# Values estimated by a neural network for possibly hypothetical materials (not calculations)

We ran ML-r²SCAN+rVV10 on amorphous Te-Se-As (32 at.% Se and 30 at.% As, balance Te) (remark: a learned potential made the glass) and found that its mean coordination is 2.